| compound | symmetry | functional | estimated direct band gap with SOC [eV] |
|---|---|---|---|
| GaHg2AgF8 | C2/m, #12 | ML-HSE06 hybrid DFT | 1.74 |